Surrogate-model predictions

{"formula": "P63/mmc La(0001) on I4/mmm Gd2BiO2(001)", "xc": "estimated r²SCAN+rVV10", "separation work [J/m^2]": 2.55}
{"formula": "P63/mmc Ru(0001) on P21/c Co2Al9(001)", "xc": "estimated r²SCAN+rVV10", "separation work [J/m^2]": 4.67}
{"formula": "Cu (100) (Fm3̄m) grown on Ge₄As₂Te₇ (0001) (R3̄m)", "xc": "estimated r²SCAN+rVV10", "remark": "this method failed a lab check: work of separation", "separation work [J/m^2]": 1.28}
{"formula": "W₂B (001) (I4/mcm) grown on SrTiO₃ (100) (Pm3̄m)", "xc": "estimated r²SCAN+rVV10", "remark": "this method failed a lab check: work of separation", "separation work [J/m^2]": 4.01}
{"formula": "I4/mcm Mo5Si3(101) on Cmmm Ta5B6(010)", "xc": "estimated r²SCAN+rVV10", "separation work [J/m^2]": 5.48}
{"formula": "Ta₂C (101̄0) (P3̄m1) grown on NbO (100) (Pm3̄m)", "xc": "estimated r²SCAN+rVV10", "separation work [J/m^2]": 5.2}
{"formula": "Ba₂Nb₅O₉ (001) (P4/mmm) grown on HfB₂ (0001) (P6/mmm)", "xc": "estimated r²SCAN+rVV10", "separation work [J/m^2]": 2.36}
{"formula": "Pm-3n Nb3Ge(111) on P63/mmc Tm(0001)", "xc": "estimated r²SCAN+rVV10", "separation work [J/m^2]": 3.24}
{"formula": "Cu (100) (Fm3̄m) grown on BaBr₂ (001) (Pnma)", "xc": "estimated r²SCAN+rVV10", "remark": "this method failed a lab check: work of separation", "separation work [J/m^2]": 0.61}
{"formula": "La₁₀Si₈O₃ (101̄0) (P6/mmm) grown on W₅Si₃ (101) (I4/mcm)", "xc": "estimated r²SCAN+rVV10", "separation work [J/m^2]": 3.09}
{"formula": "I-42m Cu2CdGeTe4(110) on Pn-3m Cu2O(110)", "xc": "estimated r²SCAN+rVV10", "separation work [J/m^2]": 1.27}
{"formula": "LaRu₂ (110) (Fd3̄m) grown on HfRu (110) (Pm3̄m)", "xc": "estimated r²SCAN+rVV10", "separation work [J/m^2]": 3.89}